Crystal  Symmetry  System  Functional  Remark  Result
two-layer Li2SO3  -  -  ML-r²SCAN+rVV10  this method failed a lab check  work of adhesion 0.253 J/m²
cubic LiBr(100)/orthorhombic Si2N2O(100) interface  -  -  ML-r²SCAN+rVV10 with HSE06 band edges  -  VBM of LiBr relative to Si2N2O 1.08 eV
Co3Si2O5Cl4  No. 157  -  ML-HSE06, on the structure from r²SCAN+U  -  ε_∞ 2.95
Mo3TiS8  No. 187  -  ML-r²SCAN and r²SCAN+rVV10  -  ε_∞ 13.8
(01-18) Al2Pt3Hf2 surface  No. 160  -  ML-r2SCAN  -  γ_surf 1.91 J/m²
MnGdRbS3  No. 63  paired Gd-on-S and S-on-Gd antisites, charge: 0  ML-r²SCAN+rVV10  -  total energy change on exchanging the positions of two nearby atoms 7.97 eV
cubic SiC2N4(110)/hexagonal AlN(11-20) interface  -  -  ML-r²SCAN+rVV10 with HSE06 band edges  -  VBM of SiC2N4 relative to AlN -0.44 eV
amorphous Zn58Ge27Ga8Mg7 oxide  -  -  ML-r²SCAN+rVV10  a learned potential made the glass  gravimetric density 5.01 g cm⁻³
cubic VN(100) contact to tetragonal Ba2PbO4(112)  -  -  ML-r²SCAN+rVV10 with HSE06 band edges  this method failed a lab check  electron Schottky barrier -0.13 eV
Ga2Pt2Mn  No. 65  -  ML-r2SCAN  -  predicted band gap 0.00 eV
a-Zr0.62Si0.2B0.18O0.877N0.689  -  -  ML-r²SCAN+rVV10  a learned potential made the glass  gravimetric density 4.63 g cm⁻³
Fm-3m ZrO2(111) on P63/mmc MoSe2(0001)  -  -  ML-r²SCAN+rVV10 with HSE06 band edges  -  VBM of ZrO2 relative to MoSe2 -2.46 eV
Ti3AlN4  No. 59  -  ML-r²SCAN+rVV10  -  compression modulus 285 GPa
HgSrO2  No. 166  -  ML-r²SCAN0  -  static dielectric constant 6.30
a-Ge32Sb17Si10Se41  -  -  ML-r²SCAN+D3  a learned potential made the glass  energy of formation -0.09 eV atom⁻¹
monolayer WSSe (Se side down) on ZrSiS  -  -  ML-r²SCAN+rVV10 with HSE06 band edges  this method failed a lab check  electron Schottky barrier 1.56 eV
Nb4Bi4O15Br2  No. 2  -  ML-r²SCAN+D4  -  formation energy from the elements -2.24 eV atom⁻¹
AlGd3O6  No. 148  -  ML-r²SCAN+U and HSE06  -  ε_∞ 3.71
MgAl2SiP4  Cm  -  ML-r²SCAN and r²SCAN+rVV10  -  static dielectric constant 9.8
AuPt3La3CaBa2  No. 164  -  ML-r2SCAN  -  Drude plasma energy ħΩ_p 2.54 eV
NaGd6N9  P-62m  -  ML-r2SCAN  -  formation energy from the elements -1.23 eV atom⁻¹
(110) AuNa3O3 surface  No. 136  -  ML-r²SCAN+U+rVV10  -  E_vac − E_VBM 3.87 eV
amorphous Si47Ta33B20 oxynitride with 56% N  -  -  ML-r²SCAN+rVV10  a learned potential made the glass  gravimetric density 5.17 g cm⁻³
Al5AuCo4  No. 147  -  ML-r2SCAN  -  rigidity modulus 88 GPa
InAs0.3125P0.6875–In0.8125Al0.1875As0.6875Sb0.3125 heterointerface, pseudomorphic on InAs(001)  -  -  ML-HSE06 + spin-orbit coupling  this method failed a lab check  CBM of In0.8125Al0.1875As0.6875Sb0.3125 relative to InAs0.3125P0.6875 0.03 eV
ScCo on Ge(001)  -  -  ML-r²SCAN with HSE06 band edges  this method failed a lab check  electron Schottky barrier 0.26 eV
Rb3InSe3  C2/m  (001) surface, from the bulk band edges  ML-r²SCAN+rVV10  -  E_vac − E_VBM 4.33 eV
(100) Bi4Au3La3 surface  No. 220  from the bulk band edges  ML-r²SCAN+rVV10  -  E_vac − E_VBM 4.19 eV
NiMoO6P  No. 14  -  ML-r²SCAN+rVV10  -  formation energy from the elements -2.07 eV atom⁻¹
NbLaBa2O6  No. 148  -  ML-r2SCAN  -  predicted band gap 3.68 eV
a-Zr0.53Hf0.32Si0.15O1.333N0.444  -  -  ML-r²SCAN with HSE06's shift  a learned potential made the glass; this method failed a lab check  predicted Tauc gap energy E_T 3.73 eV
BaNi2F6  P-31m  (10-11) surface, from the bulk band edges  ML-r²SCAN+U  -  E_vac − E_VBM 7.43 eV